Estimates only: a machine-learned model predicted what each named method would give, and no value below is a calculation or measurement. Some random noise has been added.

Based on ML-estimated HSE06, the binding energy for interstitial B in the first coordination shell of the Se-on-As substitution in GaAs (remark: all defects neutral) is estimated at about 0.6 eV.
ML-estimated r2SCAN+rVV10 | bixbyite-type Sc2O3(110) covered first with 8.8 atoms of S per square nanometre and then with W(110) (remark: this method failed a lab check: a work of adhesion's change between two substrates) | relaxed work of separation | 0.44 J/m2
The ML-estimated r2SCAN+rVV10 functional places the relaxed film-substrate work of separation for an overlayer of Ir(001) on rock salt-type TiN(001) with H at 3.7 atoms per nm² at the buried interface (remark: this method has passed no lab check, and failed one on pairs that react) at 2.9 J/m².
Using ML-estimated HSE06, we find that the pairwise binding energy for La on the Ge sublattice and a substitutional vanadium atom side by side in germanium (remark: all defects neutral) is about 2.5 eV.
Property: pair binding energy (neutral charge states, negative if unbound); system: an adsorbed Au atom as a nearest neighbour of an added Sc atom on top of the layer in monolayer WSe2; ML-estimated HSE06 value: 3.51 eV.
For ZrO2(001) (tetragonal zirconia structure) coated with Ni(111), with an amount of C equivalent to 2/3 ML at the boundary (remark: not checked against measurements), the ML-estimated r2SCAN film-substrate work of separation (including relaxation, with the impurity remaining on the surface where it is more stable) is 0.13 J/m2.
Within ML-estimated HSE06, the binding energy (energy released when two neutral defects form a neutral pair) for one Ru atom in place of a host Si atom and substitutional La on the Si site in adjacent positions in the Si lattice comes to about 2.2 eV.
